Estimated by a model fitted to DFT

Compound & Symmetry & Case & Method & Result \\
\hline
θ-Al2O3 & - & N at a site normally held by O next to the Cr interstitial & estimated HSE06 & pair binding energy for a Fermi level at mid-gap 1.48 eV \\
hexagonal La2O3 & P-3m1 & Fe interstitial beside a Zr atom occupying a La site & ML-HSE06 & binding energy evaluated at mid-gap 0.31 eV \\
germanium & - & nearest-neighbor pair of a C atom occupying a Ge site and substitutional Ba on the Ge sublattice & ML-predicted HSE06 & binding energy (attraction positive) for Ba_Ge(-1) + C_Ge(0) → Ba_Ge–C_Ge(-1) 1.29 eV \\
InGaZnO4 & P2/m & nearest-neighbor pair of Si on the Ga site and Be replacing an In atom, an ordered alloy & ML-HSE06 & binding energy at E_F = mid-gap 0.4 eV \\
wurtzite ZnO & - & B on Zn's site next to Zr on Zn's site & estimated HSE06 & binding energy (positive if they attract) (B_Zn(+1) + Zr_Zn(+2) → B_Zn–Zr_Zn(+3)) -0.61 eV \\
wurtzite GaN & - & extra Fe atom between lattice sites directly beside a single P atom replacing Ga & estimated HSE06 & binding energy of the +4 complex -1.6 eV \\
HfSiO4 & I41/amd & complex of lanthanum at a hafnium site and tellurium on the oxygen site & ML-predicted HSE06 & binding energy (positive if they attract) (La_Hf(-1) + Te_O(-1) → La_Hf–Te_O(-2)) 0.11 eV \\
wurtzite AlN & P63mc & As in place of one N atom next to a H interstitial & ML-estimated HSE06 & defect-pair binding energy for As_N(0) + H_i(-1) → As_N–H_i(-1) 0.28 eV \\
silicon & - & Li on Si's site next to interstitial Li & ML-estimated HSE06 & pair binding energy at total charge -1 1.01 eV \\
rhombohedral LaAlO3 & - & nearest-neighbor pair of a vacant aluminum site and cadmium replacing an aluminum atom & ML-estimated HSE06 & fixed-charge binding energy for Cd_Al(0) + v_Al(+1) → Cd_Al–v_Al(+1) 0.78 eV \\
In0.5Ga0.5As, with In and Ga in alternate (001) planes (the real alloy is mostly random) & - & nearest-neighbour pair of the Fe_Ga substitutional defect and an interstitial Mn atom & ML-HSE06 & binding energy (positive if they attract) (Fe_Ga(-1) + Mn_i(+1) → Fe_Ga–Mn_i(0)) 0.81 eV \\
α-CaF2 & - & first-neighbour pair formed by B substituting for Ca and Cl substituting for F & ML-predicted HSE06 & binding energy of the complex formed via B_Ca(+1) + Cl_F(0) → B_Ca–Cl_F(+1) 1.51 eV \\